Rough figures, taken from calculations and perturbed at random

* monoclinic HfO2, Cr on interstitial sites with charge +3, unpaired electrons: 3: approximate HSE06 activation energy for migration (along [1 0 1]) 2.68 eV